Formula & Space group & Theory & Incompressibility [GPa] \\
\hline
AlIn$_2$Ir$_2$NiTi$_3$ & Amm2 & ML-r²SCAN & 167 \\
Fe$_7$ZnGe$_4$O$_{16}$ & P2$_1$/c & ML-r2SCAN+U & 143 \\